ML estimates for possibly hypothetical materials (not calculations)

| Formula | Symmetry | Case | Method | Remark | Result |
|---|---|---|---|---|---|
| non-crystalline Ba12Sb35S53 (at.%) | - | - | ML-r²SCAN+rVV10 | a learned potential made the glass | mass density 4.41 g/cc |
| AgGa4As3Se2 | R3m | - | ML-r²SCAN+rVV10 | - | estimated electronic band gap 0.39 eV |
| β-Al0.5In0.25Ga1.25O3/β-(Al0.75Ga0.25)2O3 interface, pseudomorphic on β-Al0.25In0.25Ga1.5O3(010) | - | - | an ML model of a dielectric-dependent hybrid+SOC | this method failed a lab check | conduction band step from the first layer to the second layer 1.18 eV |
| Sr7Pt3Tl2(301) surface | Pmna | - | ML-DFT (r2SCAN) | - | E_surf 0.56 J/m^2 |
| CdSi2O5 | Cmc21 | - | ML-DFT (r2SCAN) | - | ΔH_f -2.54 eV/atom |
| amorphous Co50Zr31Ti19 oxide | - | - | ML-r²SCAN+rVV10 | a learned potential made the glass | Young modulus 119 GPa |
| Pca21 PtGeSe(010)/Fm-3m PbSe(100), coincidence cell 2 | - | - | ML-r²SCAN+rVV10 with HSE06 band edges | - | valence band step from the substrate to the film -0.61 eV |
| C2H2N8O3Bi | C2/c | - | ML-r²SCAN+rVV10 | without LO-TO splitting | highest optical phonon frequency at Γ 3447 cm-1 |
| F-43m CuCl(110) on P-3m1 Ge2Sb2Te5(0001), fit 2 | - | - | ML-r²SCAN+rVV10 with HSE06 band edges | - | valence band step from the substrate to the film -0.63 eV |
| Ti3ZrO(131) surface | Cmcm | - | ML-DFT (r2SCAN) | - | E_surf 2.04 J/m^2 |
| Mg2CaF6 | Pnma | - | ML-DD-r²SCANH with spin-orbit coupling | - | estimated electronic band gap 11.26 eV |
| CuZn2GaSe4 | P-42m | (001) surface | ML-DFT (r2SCAN) | - | E_surf 0.47 J/m^2 |
| InGaHfCl6 | P312 | - | ML-r²SCAN+rVV10 | - | estimated electronic band gap 3.03 eV |
| Bi(0001) coating on Hf-terminated SrHfO3(010) | - | - | ML-r²SCAN+rVV10 with HSE06 band edges | - | Φ_Bn 3.12 eV |
| Mg2CuGeAs4O13 | C2/c | neutral Cu vacancy, Cu-rich | ML-DFT (r2SCAN) | - | defect formation energy 2.78 eV |
| ZrTe3–Cd2SeTe(001) interface | - | - | ML-DFT (r2SCAN) | - | interface energy per unit area 0.39 J/m^2 |